Formula & Functional & Remark & Electron tunneling barrier [eV] \\
\hline
a-Ge$_{0.6}$La$_{0.4}$O$_{1.1}$N$_{0.47}$ on 1L-MoS$_{2}$ & ML-r2SCAN with hybrid band edges & a learned potential made the glass; this method failed a lab check & 2.08 \\
a-Ga$_{0.8}$Hf$_{0.2}$O$_{1.37}$N$_{0.15}$ on 1L-MoS$_{2}$ & ML-r2SCAN with hybrid band edges & a learned potential made the glass; this method failed a lab check & 0.73 \\
a-La$_{0.6}$Sc$_{0.4}$O$_{1.5}$ on InP & ML-r2SCAN with hybrid band edges & a learned potential made the glass; this method failed a lab check & 2.58 \\
a-Gd$_{0.9}$Ba$_{0.1}$O$_{1.45}$ on Ge & ML-r2SCAN with hybrid band edges & a learned potential made the glass; this method failed a lab check & 2.41 \\
a-Zr$_{0.9}$B$_{0.1}$O$_{1.95}$ on GaN & ML-r2SCAN with hybrid band edges & a learned potential made the glass; this method failed a lab check & 1.45 \\
a-AlNdO$_{3}$ on Si$_{3}$Ge & ML-r2SCAN with hybrid band edges & a learned potential made the glass; this method failed a lab check; 4f levels left out & 2.15 \\
amorphous Sn2La2O7 on GaN & ML-r2SCAN with hybrid band edges & a learned potential made the glass; this method failed a lab check & 0.10 \\
a-Pr$_{0.7}$Ti$_{0.3}$O$_{1.65}$ on 4H-SiC & ML-r2SCAN with hybrid band edges & a learned potential made the glass; this method failed a lab check; 4f levels left out & 0.12 \\
a-Dy$_{0.9}$Ti$_{0.1}$O$_{1.55}$ on 4H-SiC & ML-r2SCAN with hybrid band edges & a learned potential made the glass; this method failed a lab check; 4f levels left out & 0.01 \\
amorphous Hf0.6Sc0.4O1.8 on 4H-SiC & ML-r2SCAN with hybrid band edges & a learned potential made the glass; this method failed a lab check & 0.77 \\
a-Hf$_{0.6}$Y$_{0.4}$O$_{1.8}$ on 1L-WSe$_{2}$ & ML-r2SCAN with hybrid band edges & a learned potential made the glass; this method failed a lab check & 2.14 \\
a-HfGeO$_{4}$ on 4H-SiC & ML-r2SCAN with hybrid band edges & a learned potential made the glass; this method failed a lab check & 0.59 \\
amorphous Ti0.6Nb0.4O2.2 on monolayer WSe2 & ML-r2SCAN with hybrid band edges & a learned potential made the glass; this method failed a lab check & -0.41 \\
a-Nb$_{0.6}$Ge$_{0.4}$O$_{1.67}$N$_{0.42}$ on GaN & ML-r2SCAN with hybrid band edges & a learned potential made the glass; this method failed a lab check & 0.69 \\
a-Hf$_{0.7}$Ti$_{0.3}$O$_{1.45}$N$_{0.36}$ on GaN & ML-r2SCAN with hybrid band edges & a learned potential made the glass; this method failed a lab check & 0.80 \\
amorphous Sr0.6B0.4S0.73N0.31 on monolayer MoSe2 & ML-r2SCAN with hybrid band edges & a learned potential made the glass; this method failed a lab check & 2.35 \\
a-Si$_{0.6}$Ba$_{0.4}$O$_{1.6}$ on GaN & ML-r2SCAN with hybrid band edges & a learned potential made the glass; this method failed a lab check & 2.63 \\
a-Lu$_{0.7}$Ti$_{0.3}$O$_{1.65}$ on Si & ML-r2SCAN with hybrid band edges & a learned potential made the glass; this method failed a lab check & 1.28 \\
a-AlPO$_{4}$ on SiGe$_{3}$ & ML-r2SCAN with hybrid band edges & a learned potential made the glass; this method failed a lab check & 3.93 \\
a-Zr$_{0.6}$Al$_{0.4}$O$_{1.8}$ on Si & ML-r2SCAN with hybrid band edges & a learned potential made the glass; this method failed a lab check & 1.31 \\
a-P$_{0.6}$Ga$_{0.4}$O$_{2.1}$ on 4H-SiC & ML-r2SCAN with hybrid band edges & a learned potential made the glass; this method failed a lab check & 2.51 \\
a-Sn$_{0.6}$Hf$_{0.4}$O$_{2}$ on Si & ML-r2SCAN with hybrid band edges & a learned potential made the glass; this method failed a lab check & -0.40 \\
a-Al$_{0.7}$Si$_{0.3}$O$_{1.2}$N$_{0.3}$ on 1L-WSe$_{2}$ & ML-r2SCAN with hybrid band edges & a learned potential made the glass; this method failed a lab check & 1.40 \\
amorphous SnO2 on Ga2AsP & ML-r2SCAN with hybrid band edges & a learned potential made the glass; this method failed a lab check & -1.61 \\
amorphous Hf2P2O9 on monolayer MoS2 & ML-r2SCAN with hybrid band edges & a learned potential made the glass; this method failed a lab check & 2.63 \\
a-Hf$_{0.7}$Sn$_{0.3}$O$_{2}$ on InGaAs$_{2}$ & ML-r2SCAN with hybrid band edges & a learned potential made the glass; this method failed a lab check & 1.69 \\
a-Zn$_{2}$Sc$_{2}$O$_{5}$ on GaN & ML-r2SCAN with hybrid band edges & a learned potential made the glass; this method failed a lab check & 0.69 \\
a-Ba$_{0.7}$Ta$_{0.3}$O$_{1.45}$ on Si & ML-r2SCAN with hybrid band edges & a learned potential made the glass; this method failed a lab check & 1.30 \\
a-Al$_{0.8}$Mg$_{0.2}$O$_{1.4}$ on Ga$_{2}$AsP & ML-r2SCAN with hybrid band edges & a learned potential made the glass; this method failed a lab check & 1.77 \\
amorphous La0.8Al0.2O1.5 on monolayer MoTe2 & ML-r2SCAN with hybrid band edges & a learned potential made the glass; this method failed a lab check & 3.13 \\
a-Al$_{0.7}$P$_{0.3}$O$_{1.31}$N$_{0.33}$ on 4H-SiC & ML-r2SCAN with hybrid band edges & a learned potential made the glass; this method failed a lab check & 1.74 \\
a-Zn$_{0.7}$Ti$_{0.3}$O$_{1.11}$N$_{0.12}$ on GaN & ML-r2SCAN with hybrid band edges & a learned potential made the glass; this method failed a lab check & 0.51 \\